Surrogate-model predictions

At the ML-predicted r2SCAN+rVV10 level, P-3m1 SiTe2(0001) on Pnma Ca3SiO(100) (remark: this method failed a lab check: work of separation) shows an interface separation energy of 1.27 J m-2.
According to ML-predicted r2SCAN+rVV10, the face-centered cubic rhodium(100)/rhombohedral copper gallium oxide (01-12) interface (remark: this method failed a lab check: work of separation) has an interface separation energy of 1.94 J m-2.